In solute in Ru at 650 K / ML-r2SCAN meta-GGA / Gibbs energy of GB segregation: -0.73 eV